## CsAg3S2 (P-3m1)
ML-DFT (r2SCAN) results
estimated bandgap energy: 2.21 eV

## orthorhombic NiFe2SiO6 (Pbca)
ML-r2SCAN+U results
estimated bandgap energy: 2.27 eV

## YSc3Zn4 (P4/mmm), (100) surface
ML-DFT (r2SCAN) results
workfunction: 3.77 eV

## Si0.75Ge0.25/Si0.34375Ge0.5625Sn0.09375 on Ge(001)
ML-HSE06 + SOC results
remark: this method failed a lab check
valence band offset (Si0.75Ge0.25 relative to Si0.34375Ge0.5625Sn0.09375): -0.27 eV